We used a machine-learned model to estimate what the named method would give for every value below; these are not calculations or measurements. Some random noise has been added.

Estimated bulk-to-interface segregation energy for P on a host lattice site at the interface of Ge(100) with an overlayer of CaSi (CrB type) (remark: an idealized interface) (ML-predicted r²SCAN): -0.9 eV.
Question: For the O–Cd complex (O$_\text{i}$–Cd$_\text{W}$) in 2H-WS$_2$ (P6$_3$/mmc, no. 194), what is the pairing energy (neutral pair from neutral constituents, > 0 is attractive) in ML-predicted HSE06? Answer: 0.7 eV.
With ML-predicted r²SCAN, the relaxed work of separation for a film of Ir(001) on Y₂O₃(110) with 2.5 atoms of S per square nanometre at the interface (remark: not checked against measurements) is 1.3 J/m^2.
We report the ML-predicted r²SCAN segregation energy (final minus initial energy as the dopant leaves the semiconductor interior for the best interface site) for N substituting for Si located at the Si(111)/Ca₂N (relaxed from COD 2200084) boundary (remark: an idealized interface) as -2.1 eV.
If ML-predicted HSE06 is used for an antimony–silver defect pair (Sb$_{O}$–Ag$_{i}$) in sinoite (disilicon dinitride oxide), the resulting complex binding energy (neutral pair from neutral constituents, positive means attraction) is 3.5 eV.
For a defect pair of Al at the W position and the Cl interstitial in 2H-tungsten diselenide (No. 194), ML-predicted HSE06 gives the association energy (isolated defects minus complex) for neutral pair from neutral constituents as 1.1 eV.
Property: relaxed separation energy per unit area; system: Sn(100) on PdCoO₂(011̄2) with 8.7e14 C atoms per square centimetre where the two meet (remark: this method has passed no lab check, and failed one on pairs that react); ML-predicted r2SCAN+rVV10 value: 0.8 J/m^2.
Turning to a cluster of one Sn substituted next to a vacancy in Si-I after capturing an extra O atom between lattice sites (remark: all defects neutral), the ML-predicted HSE06 interstitial trapping energy amounts to 1.7 eV.
System: the F interstitial paired with the Mn interstitial in ZB InP; functional: ML-predicted HSE06; pair binding energy (neutral defects, energy released on pairing): about 1.2 eV.
Going by ML-predicted r²SCAN, the film-substrate work of separation (including relaxation, with the impurity remaining on the surface where it is more stable) for the TiN(001)/Zr-terminated ZrB₂(0001) interface after the addition of 8.7 atoms/nm² of N (remark: not checked against measurements) should be 0.9 J/m^2.
In ML-predicted r²SCAN, the segregation energy (final minus initial energy as the dopant leaves the semiconductor interior for the best interface site) associated with a single N interstitial where ZrGe (FeB type) meets Si(111) (remark: an idealized interface) is about -1.9 eV.
The ML-predicted r2SCAN+rVV10 work of separation after relaxation for an interface holding Si impurities at 1.0e15 cm⁻² between Sb(0001) and CoSi₂(111) (remark: this method has passed no lab check, and failed one on pairs that react) is 1.1 J/m^2.
Note that the ML-predicted HSE06 pairing energy (neutral defects, energy released on pairing) for a pair made of interstitial Nb and Na replacing Sr in tetragonal TiSrO3 (I4/mcm, no. 140) is about 4.8 eV.
Method: ML-predicted r²SCAN; property: work of separation (relaxed, with the impurity staying on whichever surface gives the lower energy); structure: the Cd(0001)-on-polar orthorhombic hafnia-structured HfO₂(110) interface carrying F at 0.30 monolayer coverage (remark: not checked against measurements); value: about 1.3 J/m^2.
System: an extra Cr atom between lattice sites at the plane of contact between TiIr₃ (relaxed from COD 1523588) and Si(100) (remark: an idealized interface); functional: ML-predicted r²SCAN; interfacial segregation energy (energy at the preferred interface site, taking the semiconductor interior as zero): -1.57 eV.
